Formula	Space group	System	Theory	Result
SrMnN$_2$	P$\bar{1}$	300 K	ML-DFT (r2SCAN)	isotopically pure lattice thermal conductivity 3.5 W/(m K)
Rh$_2$MnIn	Fm$\bar{3}$m	Mn_In + In_Mn antisite pair, charge: 0	ML-DFT (r2SCAN)	energy to exchange two nearby atoms 0.69 eV